# Neural-network predictions for materials that may not exist

AlGaN₂(0001̄)–ScSb interface
functional: ML-r2SCAN
areal energy density of the interface: 0.38 J m-2

Ni2P on AlN(0001)
functional: ML-r2SCAN
areal energy density of the interface: 1.82 J m-2

Cd₂SeTe(110)–Pt interface
functional: ML-r2SCAN
areal energy density of the interface: 0.58 J m-2

SiGe(100)–FePt interface
functional: ML-r2SCAN
areal energy density of the interface: 0.17 J m-2

diamond(110)–Mg₂Au interface
functional: ML-r2SCAN
areal energy density of the interface: 4.14 J m-2

3C-SiC(100)–Ni₂Ga₃ interface
functional: ML-r2SCAN
areal energy density of the interface: 1.82 J m-2

ZnTe(001)–WB₂ interface
functional: ML-r2SCAN
areal energy density of the interface: 1.88 J m-2

InP(100)–RhBi₂ interface
functional: ML-r2SCAN
areal energy density of the interface: 0.66 J m-2